# Machine-learning estimates for known or invented materials

We ran ML-r2SCAN on Ti₄Ni₄Cu₇ (I4/mmm) and found that its modulus of rigidity (G) is 66 GPa.

When ZnTiHo₂O₆ (P1) is calculated with ML-r2SCAN, the modulus of rigidity (G) is 65 GPa.

When Gd₃SbO₃ (C2/m) is calculated with ML-r2SCAN, the modulus of rigidity (G) is 46.0 GPa.

When HfMoC2 (R-3m) is calculated with ML-r2SCAN, the modulus of rigidity (G) is 206 GPa.

When LaZrTi₄ (P6/mmm) is calculated with ML-r2SCAN, the modulus of rigidity (G) is 41.6 GPa.

We ran ML-r2SCAN on Mg8PdGa2 (C2/m) and found that its modulus of rigidity (G) is 25.8 GPa.

We ran ML-r2SCAN on YOCl (P3̄m1) and found that its modulus of rigidity (G) is 16.3 GPa.

We ran ML-r2SCAN+rVV10 on CsNd₁₈Se₂₁ (P6̄2m) and found that its modulus of rigidity (G) is 24.5 GPa.

We ran ML-r2SCAN on ZnCa₂Si₃ (Pnnm) and found that its modulus of rigidity (G) is 46.1 GPa.

We ran ML-r2SCAN on MnGa₂Si₃ (P2) and found that its modulus of rigidity (G) is 76 GPa.

When ordered CeTe₀.₅Se₀.₇₅S₀.₇₅ (C2/m) is calculated with ML-r2SCAN+rVV10, the modulus of rigidity (G) is 27.9 GPa.

We ran ML-r2SCAN+rVV10 on Y8As3PSe3 (R-3m) and found that its modulus of rigidity (G) is 49.0 GPa.

We ran ML-r2SCAN on Y₉Ta₂Ga₁₅Rh₃ (P4/nmm) and found that its modulus of rigidity (G) is 56 GPa.

When Sc₃Ge (Pc) is calculated with ML-LDA, the modulus of rigidity (G) is 44.4 GPa.

We ran ML-r2SCAN on MgCo₂Se₄ (Pnma) and found that its modulus of rigidity (G) is 43.7 GPa.

We ran ML-r2SCAN+U on Sr₁₀Np₅Cr₅Se₁₂O₁₈ (I4/m) and found that its modulus of rigidity (G) is 45.7 GPa.

We ran ML-r2SCAN+rVV10 on Rb₁₃Nb₂O₁₀ (P6₃/mmc) and found that its modulus of rigidity (G) is 7.1 GPa.

When Ti₄VGa₅ (P4/mmm) is calculated with ML-r2SCAN, the modulus of rigidity (G) is 78 GPa.

We ran ML-r2SCAN on CeNiSn (P4/nmm) and found that its modulus of rigidity (G) is 28.5 GPa.

When Ga₃AsSe₃ (P4₂/m) is calculated with ML-r2SCAN, the modulus of rigidity (G) is 20.2 GPa.

We ran ML-r2SCAN on Pd₅LiSe (P4/mmm) and found that its modulus of rigidity (G) is 42.9 GPa.

When Zr3S3O2 (R-3m) is calculated with ML-r2SCAN, the modulus of rigidity (G) is 40.3 GPa.

We ran ML-r2SCAN on Ba₂Ga₄Si₂MoPd₃Rh (P4̄m2) and found that its modulus of rigidity (G) is 34.5 GPa.

When Ca₆Zn₆Si₅Ge₇ (P1̄) is calculated with ML-r2SCAN, the modulus of rigidity (G) is 42.2 GPa.